Crystal & Theory & ρ_mass [g/cm³] \\
\hline
non-crystalline 34.7Al₂O₃·24.6La₂O₃·30.5SiO₂·10.2Ta₂O₅ & an ML model of a learned potential & 4.69 \\
non-crystalline Ge₀.₇₂Y₀.₁₈Al₀.₁O₁.₁₁₁N₀.₄₉₉ & an ML model of a learned potential & 4.18 \\
amorphous As oxynitride with 36% N & an ML model of a learned potential & 3.96 \\
non-crystalline Al₀.₅₄Si₀.₃₄Sc₀.₁₂O₁.₃₄₂N₀.₂₁₉ & an ML model of a learned potential & 2.86 \\
amorphous Fe39Ti33Ta17Si11 oxide & an ML model of a learned potential & 4.65 \\
non-crystalline Ge₁₁Te₄₆Se₄₃ & an ML model of a learned potential & 4.89 \\
non-crystalline Ga₀.₄₃Y₀.₃₇Sc₀.₂ON₀.₃₃₃ & an ML model of a learned potential & 4.62 \\
non-crystalline 77.3SiO₂·22.7La₂O₃ & an ML model of a learned potential & 3.90 \\
non-crystalline Sc₀.₆₈Y₀.₃₂O₁.₁₆₇N₀.₂₂₂ & an ML model of a learned potential & 4.26 \\
non-crystalline Ge₁₉Si₉As₁₀S₆₂ & an ML model of a learned potential & 2.46 \\
amorphous As34Sb24Te42 & an ML model of a learned potential & 5.69 \\
non-crystalline Sc₀.₄₅Si₀.₄₁Sr₀.₁₄O₀.₈₆₉N₀.₅₁₁ & an ML model of a learned potential & 3.53 \\